Estimates from a network trained on simulations for possibly hypothetical materials (not first-principles results).

Compound & Theory & Remark & Result \\
\hline
La$_{0.5}$Bi$_{0.5}$InO$_{3}$/Sr$_{0.5}$Pb$_{0.5}$ZrO$_{3}$ interface on a (001) PbSnO$_{3}$ substrate & an ML model of a dielectric-dependent hybrid + SOC & this method failed a lab check & valence band offset (La$_{0.5}$Bi$_{0.5}$InO$_{3}$ relative to Sr$_{0.5}$Pb$_{0.5}$ZrO$_{3}$) -0.2 eV \\
NaTa$_{0.25}$Nb$_{0.75}$O$_{3}$/SrTi$_{0.75}$Ge$_{0.25}$O$_{3}$ interface on a (001) Ba$_{0.5}$Sr$_{0.5}$TiO$_{3}$ substrate & an ML model of a dielectric-dependent hybrid + SOC & this method failed a lab check & valence band offset (NaTa$_{0.25}$Nb$_{0.75}$O$_{3}$ relative to SrTi$_{0.75}$Ge$_{0.25}$O$_{3}$) -0.2 eV \\
β-(Al$_{0.25}$Ga$_{0.75}$)$_{2}$O$_{3}$/β-(Al$_{0.75}$In$_{0.25}$)$_{2}$O$_{3}$ interface on a ($\bar{2}$01) β-Al$_{0.25}$Ga$_{1.75}$O$_{3}$ substrate & an ML model of a dielectric-dependent hybrid + SOC & this method failed a lab check & valence band offset (β-Al$_{0.5}$Ga$_{1.5}$O$_{3}$ relative to β-Al$_{1.5}$In$_{0.5}$O$_{3}$) 0.0 eV \\
SrZrO$_{3}$/Ba$_{0.5}$Sr$_{0.5}$HfO$_{3}$ interface on a (001) Y$_{0.5}$Bi$_{0.5}$ScO$_{3}$ substrate & an ML model of a dielectric-dependent hybrid + SOC & this method failed a lab check & valence band offset (SrZrO$_{3}$ relative to Ba$_{0.5}$Sr$_{0.5}$HfO$_{3}$) 0.0 eV \\
β-AlGaO$_{3}$/β-(Al$_{0.75}$In$_{0.25}$)$_{2}$O$_{3}$ interface on a (010) β-Al$_{0.75}$In$_{0.5}$Ga$_{0.75}$O$_{3}$ substrate & an ML model of a dielectric-dependent hybrid + SOC & this method failed a lab check & valence band offset (β-AlGaO$_{3}$ relative to β-Al$_{1.5}$In$_{0.5}$O$_{3}$) 0.3 eV \\
β-(Al$_{0.625}$Ga$_{0.375}$)$_{2}$O$_{3}$/β-(Al$_{0.25}$Ga$_{0.75}$)$_{2}$O$_{3}$ interface on a (001) β-Al$_{0.75}$In$_{0.5}$Ga$_{0.75}$O$_{3}$ substrate & an ML model of a dielectric-dependent hybrid + SOC & this method failed a lab check & valence band offset (β-Al$_{1.25}$Ga$_{0.75}$O$_{3}$ relative to β-Al$_{0.5}$Ga$_{1.5}$O$_{3}$) -0.2 eV \\
LaScO$_{3}$/SrSnO$_{3}$ interface on a (001) BaSnO$_{3}$ substrate & an ML model of a dielectric-dependent hybrid + SOC & this method failed a lab check & valence band offset (LaScO$_{3}$ relative to SrSnO$_{3}$) 0.6 eV \\
KNbO$_{3}$/KTa$_{0.25}$Nb$_{0.75}$O$_{3}$ interface on a (001) SrTiO$_{3}$ substrate & an ML model of a dielectric-dependent hybrid + SOC & this method failed a lab check & valence band offset (KNbO$_{3}$ relative to KTa$_{0.25}$Nb$_{0.75}$O$_{3}$) 0.1 eV \\
β-AlGaO$_{3}$/β-AlIn$_{0.25}$Ga$_{0.75}$O$_{3}$ interface on a (010) β-Al$_{1.25}$Ga$_{0.75}$O$_{3}$ substrate & an ML model of a dielectric-dependent hybrid + SOC & this method failed a lab check & valence band offset (β-AlGaO$_{3}$ relative to β-AlIn$_{0.25}$Ga$_{0.75}$O$_{3}$) 0.0 eV \\
AgSbO$_{3}$/La$_{0.5}$Y$_{0.5}$AlO$_{3}$ interface on a (001) KNb$_{0.25}$Sb$_{0.75}$O$_{3}$ substrate & an ML model of a dielectric-dependent hybrid + SOC & this method failed a lab check & valence band offset (AgSbO$_{3}$ relative to La$_{0.5}$Y$_{0.5}$AlO$_{3}$) 0.7 eV \\
K$_{0.5}$Na$_{0.5}$TaO$_{3}$/BaZrO$_{3}$ interface on a (001) SrTiO$_{3}$ substrate & an ML model of a dielectric-dependent hybrid + SOC & this method failed a lab check & valence band offset (K$_{0.5}$Na$_{0.5}$TaO$_{3}$ relative to BaZrO$_{3}$) 0.0 eV \\
PbGeO$_{3}$/Sr$_{0.5}$Ca$_{0.5}$SnO$_{3}$ interface on a (001) PbGeO$_{3}$ substrate & an ML model of a dielectric-dependent hybrid + SOC & this method failed a lab check & valence band offset (PbGeO$_{3}$ relative to Sr$_{0.5}$Ca$_{0.5}$SnO$_{3}$) 1.5 eV \\
Sr0.5Pb0.5HfO3/BaHf0.75Ti0.25O3 on BaSn0.5Ti0.5O3(001) & an ML model of a dielectric-dependent hybrid + SOC & this method failed a lab check & valence band offset (Sr$_{0.5}$Pb$_{0.5}$HfO$_{3}$ relative to BaHf$_{0.75}$Ti$_{0.25}$O$_{3}$) 1.0 eV \\
Y$_{0.5}$Bi$_{0.5}$Al$_{0.25}$In$_{0.75}$O$_{3}$/SrZrO$_{3}$ interface on a (001) KNbO$_{3}$ substrate & an ML model of a dielectric-dependent hybrid + SOC & this method failed a lab check & valence band offset (Y$_{0.5}$Bi$_{0.5}$Al$_{0.25}$In$_{0.75}$O$_{3}$ relative to SrZrO$_{3}$) 1.3 eV \\
BiScO$_{3}$/SrSnO$_{3}$ interface on a (001) LaLuO$_{3}$ substrate & an ML model of a dielectric-dependent hybrid + SOC & this method failed a lab check & valence band offset (BiScO$_{3}$ relative to SrSnO$_{3}$) 1.2 eV \\
NaNbO$_{3}$/KTa$_{0.25}$Sb$_{0.75}$O$_{3}$ interface on a (001) LaScO$_{3}$ substrate & an ML model of a dielectric-dependent hybrid + SOC & this method failed a lab check & valence band offset (NaNbO$_{3}$ relative to KTa$_{0.25}$Sb$_{0.75}$O$_{3}$) 0.4 eV \\